Surrogate-model predictions

With ML-r2SCAN+rVV10, we obtain for the PdTe2(0001)/PbO(100) interface (remark: this method failed a lab check: work of separation) a separation work of 0.4 J/m².
With ML-r2SCAN+rVV10, we obtain for the YMg(100)/SrPd2(100) interface a separation work of 2.8 J/m².
Calculations on the cubic CdS(110)/Ba2In2O5(100) interface with ML-r2SCAN+rVV10 yield a separation work of 1.8 J/m².
With ML-r2SCAN+rVV10, we obtain for the TbMg(100)/body-centered cubic W(110) interface a separation work of 3.4 J/m².